| formula | symmetry | system | theory | energy required to interchange two atoms on nearby lattice sites [eV] |
|---|---|---|---|---|
| Ca19Pd8C7 | Fm-3m | Ca and Pd on each other's sites, charge: 0 | ML-r2SCAN meta-GGA | 2.48 |
| Pr2Zn6Ge3 | P-62m | Ge and Zn on each other's sites, charge: 0 | ML-r2SCAN meta-GGA | 1.03 |
| Li4Ni3Mn3O12 | P-1 | Li and Ni on each other's sites, charge: 0 | ML-r2SCAN+U | 0.62 |
| B2 O6 W1 | P42/mnm | boron–tungsten anti-site defect pair, charge: 0 | ML-r2SCAN meta-GGA | 3.00 |
| Ge3 S1 Y5 | P63/mcm | sulfur–yttrium anti-site defect pair, charge: 0 | ML-r2SCAN+rVV10 | 5.81 |
| Ta3Mo | Fm-3m | Ta and Mo on each other's sites, charge: 0 | ML-r2SCAN meta-GGA | 0.01 |
| Ca1 Ru1 Si2 | Pnma | silicon–ruthenium anti-site defect pair, charge: 0 | ML-r2SCAN meta-GGA | 2.28 |
| Ge1 Mg2 | Fm-3m | magnesium–germanium anti-site defect pair, charge: 0 | ML-r2SCAN meta-GGA | 4.61 |
| SrSn(PO4)2 | C2/m | Sr and Sn on each other's sites, charge: 0 | ML-r2SCAN meta-GGA | 5.04 |
| W3MoSe8 | P-6m2 | Mo and W on each other's sites, charge: 0 | ML-r2SCAN+rVV10 | -0.04 |
| Ir1 Pt2 Se3 Zr3 | P-62c | iridium–selenium anti-site defect pair, charge: 0 | ML-r2SCAN meta-GGA | 2.02 |
| Cs1 N1 O3 Os1 | Pnma | cesium–osmium anti-site defect pair, charge: 0 | ML-r2SCAN meta-GGA | 6.12 |
| HfZr2Fe9 | R-3m | Hf and Fe on each other's sites, charge: 0 | ML-r2SCAN meta-GGA | 1.29 |
| Al1 Ba1 Sr3 | P21/c | barium–strontium anti-site defect pair, charge: 0 | ML-r2SCAN meta-GGA | -0.07 |
| Mn3GeC | Cmcm | Ge and Mn on each other's sites, charge: 0 | ML-r2SCAN meta-GGA | 3.04 |
| Bi1 Te10 Ti1 | R-3m | tellurium–titanium anti-site defect pair, charge: 0 | ML-r2SCAN+rVV10 | 1.48 |
| Ta8Pb3 | R-3m | Ta and Pb on each other's sites, charge: 0 | ML-r2SCAN meta-GGA | 1.01 |
| BaCa3Ag4Au4 | R-3 | Ba and Ca on each other's sites, charge: 0 | ML-r2SCAN meta-GGA | 0.08 |
| Cl8 Cs5 I1 S4 U2 | Immm | cesium–uranium anti-site defect pair, charge: 0 | ML-r2SCAN+rVV10 | 3.11 |
| CdAl4Sb4S | R3m | Al and Cd on each other's sites, charge: 0 | ML-r2SCAN+rVV10 | 0.70 |
| Al15 Co6 In10 Ru4 | Pmma | cobalt–aluminum anti-site defect pair, charge: 0 | ML-r2SCAN meta-GGA | 1.35 |
| Se2 Sn2 Y1 | P4/nmm | selenium–tin anti-site defect pair, charge: 0 | ML-r2SCAN meta-GGA | 1.66 |
| Np1 Rh2 S6 Tl2 | C2/m | thallium–sulfur anti-site defect pair, charge: 0 | ML-r2SCAN+rVV10 | 3.13 |
| Cr1 Fe3 Mg2 | P63/mmc | chromium–iron anti-site defect pair, charge: 0 | ML-r2SCAN meta-GGA | -0.07 |